| formula | symmetry | system | theory | result |
|---|---|---|---|---|
| CaWO4 | I41/a | (101) surface, from the bulk band edges | ML-HSE06 | ionization potential 7.18 eV |
| In9Ti4O14 | P-1 | - | ML-r2SCAN | bulk modulus B 51.2 GPa |